formula	symmetry	theory	bulk modulus B_0 [GPa]
AgPtH6	C2/c	ML-DFT-r2SCAN	36.6
Ca12Pb3Se5O10	C2/m	ML-r²SCAN+rVV10	73
Hf2AuAl	I4/mcm	ML-DFT-r2SCAN	135
NaVO2(OH)2	P21	ML-DFT-r2SCAN	32.7
BaGa8Co2Re4Pd6	P4mm	ML-DFT-r2SCAN	138
PdCu4Al5	P4/mmm	ML-DFT-r2SCAN	141
Sc6RuPt5	Cmmm	ML-DFT-r2SCAN	153
La8Sm4Y18O45	C2/c	ML-DFT-r2SCAN	140